Machine-learning estimates, not calculations

Task: estimate the estimated r²SCAN+rVV10 result for a HfB₂ (10-11) (P6/mmm)/Ga₄GeO₈ (20-1) (C2/m) junction (remark: this method failed a lab check: work of separation).
Answer: work of separation W_sep 1.17 J m-2

Task: estimate the estimated r²SCAN+rVV10 result for a Nb₂C (100) (Pnma)/SiO₂ (10-10) (P3₂21) junction (remark: this method failed a lab check: work of separation).
Answer: work of separation W_sep 3.18 J m-2

Task: estimate the estimated r²SCAN+rVV10 result for a film of Os (0001) on Sr-terminated SrSnO₃ (010) (remark: this method failed a lab check: a work of adhesion's change between two substrates).
Answer: work of separation W_sep 0.89 J m-2

Task: estimate the estimated r²SCAN+rVV10 result for an Ag₂GeS₃ (100) (Cmc2₁)/BaMg₂Bi₂ (10-11) (P-3m1) junction.
Answer: work of separation W_sep 0.65 J m-2

Q: What does estimated r²SCAN+rVV10 give for a Ta₂GaC (0001) (P6₃/mmc)/TaGe₂ (0001) (P6₂22) junction?
A: The work of separation W_sep is 4.62 J m-2.

Q: What does estimated r²SCAN+rVV10 give for an Os (0001) (P6₃/mmc)/PtCoO₂ (0001) (R-3m) junction?
A: The work of separation W_sep is 6.89 J m-2.

Q: What does estimated r²SCAN+rVV10 give for a K₂SO₄ (100) (Pnma)/AlGaN₂ (100) (Pmc2₁) [wurtzite (11-20)] junction?
A: The work of separation W_sep is 0.67 J m-2.

Task: estimate the estimated r²SCAN+rVV10 result for a TaN (10-10) (P-6m2)/SrMg (110) (Pm-3m) junction.
Answer: work of separation W_sep 1.93 J m-2

Task: estimate the estimated r²SCAN+rVV10 result for a NiSi (001) (Pnma)/YSb (100) (Fm-3m) junction.
Answer: work of separation W_sep 1.56 J m-2

Task: estimate the estimated r²SCAN+rVV10 result for P63mc AlN(11-20) on R-3m MgB9N(0001).
Answer: work of separation W_sep 2.4 J m-2

Q: What does estimated r²SCAN+rVV10 give for an InTe (110) (Fm-3m)/Ho₂O₂Se (01-11) (P-3m1) junction (remark: this method failed a lab check: work of separation)?
A: The work of separation W_sep is 0.52 J m-2.

Task: estimate the estimated r²SCAN+rVV10 result for Fddd TiGe2(001) on Pnma SrCaSn(001) (remark: this method failed a lab check: work of separation).
Answer: work of separation W_sep 1.5 J m-2

Task: estimate the estimated r²SCAN+rVV10 result for Pm-3m ScPd3(100) on Pa-3 PdAs2(110).
Answer: work of separation W_sep 2.54 J m-2

Task: estimate the estimated r²SCAN+rVV10 result for a MoO₂ (100) (P4₂/mnm)/PaIr₃ (100) (Pm-3m) junction.
Answer: work of separation W_sep 2.37 J m-2

Task: estimate the estimated r²SCAN+rVV10 result for a CaS (100) (Fm-3m)/RbYS₂ (10-11) (R-3m) junction.
Answer: work of separation W_sep 0.32 J m-2

Task: estimate the estimated r²SCAN+rVV10 result for a TeO₂ (101) (P4₁2₁2)/Cr₂O₃ (0001) (R-3c) junction.
Answer: work of separation W_sep 1.16 J m-2